Machine-learning estimates, not calculations

ML-r2SCAN+rVV10 run on Mo3Ge(100) covered by Pt2Si(101) finished: work of separation W_sep = 3.69 J m⁻²
ML-r2SCAN+rVV10 run on Pm-3n Mo3Si(110) on P-43m Cu3NbSe4(110) (remark: this method failed a lab check: work of separation) finished: work of separation W_sep = 2.7 J m⁻²
ML-r2SCAN+rVV10 run on Pm-3m HoRh(111) on F-43m AlAs(110) (remark: this method failed a lab check: work of separation) finished: work of separation W_sep = 2.36 J m⁻²
ML-r2SCAN+rVV10 run on Sr2Si(100) covered by Ta(100) (remark: this method failed a lab check: work of separation) finished: work of separation W_sep = 1.47 J m⁻²
ML-r2SCAN+rVV10 run on F-43m SiC(100) on P63/mmc LaSeF(0001) finished: work of separation W_sep = 2.11 J m⁻²
ML-r2SCAN+rVV10 run on CaO(100) covered by Ho(10-10) (remark: this method failed a lab check: work of separation) finished: work of separation W_sep = 1.09 J m⁻²
ML-r2SCAN+rVV10 run on TiAl(110) covered by Ti(10-10) finished: work of separation W_sep = 3.77 J m⁻²
ML-r2SCAN+rVV10 run on Immm K2PtS2(011) on P4/nmm BiOF(001) finished: work of separation W_sep = 0.39 J m⁻²
ML-r2SCAN+rVV10 run on Cu3Al(001) covered by TiRu(110) finished: work of separation W_sep = 3.76 J m⁻²
ML-r2SCAN+rVV10 run on NdSF(001) covered by Pt3Si(11-1) (remark: this method failed a lab check: work of separation) finished: work of separation W_sep = 1.31 J m⁻²
ML-r2SCAN+rVV10 run on Ni(111) covered by MnGa(001) finished: work of separation W_sep = 4.48 J m⁻²
ML-r2SCAN+rVV10 run on KBiS2(11-20) covered by Al(100) (remark: this method failed a lab check: work of separation) finished: work of separation W_sep = 0.7 J m⁻²